At the ML-r2SCAN level, Ni3Ge on InP(001) shows an interface energy of 0.67 J/m².
According to ML-r2SCAN, MoB on 3C-SiC(001) has an interface energy of 2.18 J/m².
According to ML-r2SCAN, a film of AuSn on β-Ga₂O₃(001) has an interface energy of 1.23 J/m².
At the ML-r2SCAN level, Ta5As4 on AlGaSb2(001) shows an interface energy of 1.08 J/m².
At the ML-r2SCAN level, a film of Er₃Si₅ on AlGaSb₂(110) shows an interface energy of 0.22 J/m².
At the ML-r2SCAN level, Mo3Ga on AlN(000-1) shows an interface energy of 2.67 J/m².
According to ML-r2SCAN, a film of MgCu₂ on H-terminated diamond(111) has an interface energy of 0.19 J/m².
At the ML-r2SCAN level, a film of Ta₂Ni on GaN(10-10) shows an interface energy of 1.17 J/m².
At the ML-r2SCAN level, YGa6 on c-BN(110) shows an interface energy of 3.03 J/m².
At the ML-r2SCAN level, a film of Ti₃Pt₅ on SiGe(110) shows an interface energy of 0.46 J/m².
At the ML-r2SCAN level, a film of ZrGe₂ on H-terminated diamond(001) shows an interface energy of 1.43 J/m².
At the ML-r2SCAN level, a film of ZrNi on BeTe(110) shows an interface energy of 0.18 J/m².
At the ML-r2SCAN level, a film of MoN on AlGaAs₂(110) shows an interface energy of -2.41 J/m².
According to ML-r2SCAN, a film of Nb₃Au on Ge(110) has an interface energy of 0.55 J/m².
According to ML-r2SCAN, a film of YSi on InGaAs₂(110) has an interface energy of -0.47 J/m².
At the ML-r2SCAN level, a film of NiGa on GaN(0001) shows an interface energy of 1.42 J/m².
According to ML-r2SCAN, a film of ScPt on GaAs(001) has an interface energy of 0.41 J/m².
At the ML-r2SCAN level, a film of MoNi₃ on InGaAs₂(110) shows an interface energy of 0.86 J/m².
At the ML-r2SCAN level, a film of TaIr on Ga₂AsSb(001) shows an interface energy of 1.12 J/m².
According to ML-r2SCAN, a film of CoSi₂ on 6H-SiC(0001) has an interface energy of 1.74 J/m².
At the ML-r2SCAN level, a film of Pt₂Ge on Si(111), with Ba segregation shows an interface energy of -0.61 J/m².
At the ML-r2SCAN level, a film of WC on InGaAs₂(110) shows an interface energy of 2.49 J/m².
At the ML-r2SCAN level, a film of PdSn on AlGaN₂(10-10) shows an interface energy of 2.00 J/m².
According to ML-r2SCAN, a film of NbSi₂ on ZnTe(110) has an interface energy of 1.52 J/m².